Surrogate-model predictions

compound, functional, remark, ideal work of separation [J m⁻²]
Al(110) [Fm-3m]/TaAs2(20-1) [C2/m] stack, ML-r2SCAN+rVV10, -, 1.73
Mo2B(211) [I4/mcm]/In(001) [I4/mmm] stack, ML-r2SCAN+rVV10, -, 2.48
CoF2(101) [P42/mnm]/MoS2(0001) [R3m] stack, ML-r2SCAN+rVV10, -, 0.33
MgAu(110) [Pm-3m]/HfC(100) [Fm-3m] stack, ML-r2SCAN+rVV10, -, 1.68
Cu(100) [Fm-3m]/CaMg2N2(0001) [P-3m1] stack, ML-r2SCAN+rVV10, this method failed a lab check: work of separation, 1.34
Fm-3m CoSi2(110) on P-6m2 WN(0001), ML-r2SCAN+rVV10, -, 5.26
LiO(10-12) [P63/mmc]/MnO(100) [Fm-3m] stack, ML-r2SCAN+rVV10, -, 1.79
Fm-3m KBr(100) on C2/m Sc2Si2O7(010), ML-r2SCAN+rVV10, -, 0.7
P6/mmm ZrB2(11-20) on P-6m2 NbN(10-10), ML-r2SCAN+rVV10, -, 2.95
Pm-3m LaPd3(111) on Cmmm BiTi8O7(010), ML-r2SCAN+rVV10, -, 1.96
Ibam Ba2ZnSb2(011) on Pbca ZnAs(100), ML-r2SCAN+rVV10, -, 0.84
Ir(001) on B-ended ScB2(0001) (aluminium diboride structure), ML-r2SCAN+rVV10, "this method has passed no lab check, and failed one on pairs that react", 5.89
Pt(111) deposited on YSi(010), ML-r2SCAN+rVV10, "this method has passed no lab check, and failed one on pairs that react", 3.87
Mg(0001) [P63/mmc]/Sc3InN(110) [Pm-3m] stack, ML-r2SCAN+rVV10, -, 1.32
CuAl(001) [C2/m]/Co(10-10) [P63/mmc] stack, ML-r2SCAN+rVV10, -, 3.42
TbHg(111) [Pm-3m]/LaSe(100) [Fm-3m] stack, ML-r2SCAN+rVV10, -, 1.43
ScS(100) [Fm-3m]/ScNbO4(110) [P2/c] stack, ML-r2SCAN+rVV10, this method failed a lab check: work of separation, 0.81
Sr3BiN(110) [Pm-3m]/CdF2(110) [Fm-3m] stack, ML-r2SCAN+rVV10, -, 1.73
SrSn(010) [Cmcm]/Li2PdO2(011) [Immm] stack, ML-r2SCAN+rVV10, this method failed a lab check: work of separation, 1.13
V2C(010) [Pbcn]/CaSb2O6(11-20) [P-31m] stack, ML-r2SCAN+rVV10, this method failed a lab check: work of separation, 4.73
Pm-3m VTc(110) on Cmcm ZrGe2(001), ML-r2SCAN+rVV10, -, 3.44
MoO3(100) [Pnma]/HfPdSn(110) [F-43m] stack, ML-r2SCAN+rVV10, -, 2.1
Sn(110) [I41/amd]/GeSb2Te4(0001) [R-3m] stack, ML-r2SCAN+rVV10, this method failed a lab check: work of separation, 0.42
Pt(100) [Fm-3m]/GeF2(100) [P212121] stack, ML-r2SCAN+rVV10, this method failed a lab check: work of separation, 1.11